# Approximate values from a learned model for real and hypothetical materials (not simulated directly)

Within ML-DFT (r2SCAN), Ti6TcIrO9 (No. 123) is found to have a mean linear CTE at room temperature of 7.3 10⁻⁶/K. PdMg2 (No. 205) was studied in ML-DFT (r2SCAN), where its mean linear CTE at room temperature equals 15.1 10⁻⁶/K.